Surrogate-model predictions

Compound; Theory; Remark; Work of separation [J/m²]
fcc Ni (110)/orthorhombic Nb3B4 (001) junction; ML-r2SCAN+rVV10; -; 4.32
orthorhombic ZnSb (010)/cubic CaS (100) junction; ML-r2SCAN+rVV10; -; 0.36
pyrochlore Gd2Ti2O7 (100)/monoclinic TaON (100) junction; ML-r2SCAN+rVV10; -; 1.71
Pb (001) on a tugarinovite-type MoO2 (−101) substrate; ML-r2SCAN+rVV10; this method has passed no lab check, and failed one on pairs that react; 0.58
MoSi2-type OsAl2 (101)/SiO2 (100) (I-42d) junction; ML-r2SCAN+rVV10; -; 2.23
cubic YPt3 (100)/fcc Al (111) junction; ML-r2SCAN+rVV10; -; 4.46
cubic Fe (100)/Heusler Co2MnGe (111) junction; ML-r2SCAN+rVV10; -; 4.91
tetragonal Fe2B (101)/tetragonal BaTiO3 (110) junction; ML-r2SCAN+rVV10; this method failed a lab check: work of separation; 1.25
P63/m Si3N4(0001) on P-3m1 MgBr2(0001); ML-r2SCAN+rVV10; -; 0.27
A15 Cr3Si (100)/orthorhombic ScGe (111) junction; ML-r2SCAN+rVV10; -; 3.16
Ta (110) on a rock salt-type CaO (110) substrate; ML-r2SCAN+rVV10; this method failed a lab check: a work of adhesion's change between two substrates; 1.94
I4/mcm Zr2Si(101) on I4/mcm TiSb2(101); ML-r2SCAN+rVV10; -; 3.24
cubic AuZn (111)/bcc V (110) junction; ML-r2SCAN+rVV10; -; 3.49
fcc Rh (111)/cubic CoGa (111) junction; ML-r2SCAN+rVV10; -; 4.34
I41md NbAs(101) on Fm-3m Co2FeAl(111); ML-r2SCAN+rVV10; -; 3.63
rhombohedral RbDyO2 (10-14)/rhombohedral Ba2NF (01-12) junction; ML-r2SCAN+rVV10; -; 0.55
cubic VN (100)/marcasite-type CuSe2 (101) junction; ML-r2SCAN+rVV10; -; 1.22
rhombohedral As (0001)/L12 NbIr3 (111) junction; ML-r2SCAN+rVV10; -; 2.18
tetragonal PdHg (111)/hexagonal Ru2B3 (10-10) junction; ML-r2SCAN+rVV10; -; 2.94
Pnma Cr3C2(100) on F-43m TiNiSn(110); ML-r2SCAN+rVV10; this method failed a lab check: work of separation; 3.88
hexagonal Tc (0001)/orthorhombic PtGe (101) junction; ML-r2SCAN+rVV10; -; 3.63
rhombohedral Ni3S2 (10-11)/cubic Pd3Sn (110) junction; ML-r2SCAN+rVV10; -; 2.09
Imm2 Cu2SnTe3(101) on Fm-3m PbF2(111); ML-r2SCAN+rVV10; this method failed a lab check: work of separation; 0.44
Pm-3m Cu3Au(110) on P-4m2 Si3Ge(110) [diamond structure (100)]; ML-r2SCAN+rVV10; this method failed a lab check: work of separation; 2.69
fcc Ag (111)/rhombohedral KLaO2 (0001) junction; ML-r2SCAN+rVV10; this method failed a lab check: work of separation; 0.39
hexagonal V2AlC (0001)/tetragonal Mo5Si3 (100) junction; ML-r2SCAN+rVV10; -; 5.06
Ta (110) on a MoN-terminated δ-MoN-type MoN (11−20) substrate; ML-r2SCAN+rVV10; this method has passed no lab check, and failed one on pairs that react; 4.88
tetragonal NdOBr (001)/orthorhombic KO (111) junction; ML-r2SCAN+rVV10; -; 0.21
WC-type ZrTe (11-20)/tetragonal Ti5Si4 (100) junction; ML-r2SCAN+rVV10; -; 2.28
rhombohedral Ni3Se2 (11-20)/tetragonal Mo5Si3 (110) junction; ML-r2SCAN+rVV10; -; 4.17
hexagonal Pt2Ge (11-21)/orthorhombic Na2PtO2 (001) junction; ML-r2SCAN+rVV10; this method failed a lab check: work of separation; 0.88
Pm-3m KTaO3(110) on Fm-3m SnTe(110); ML-r2SCAN+rVV10; -; 0.51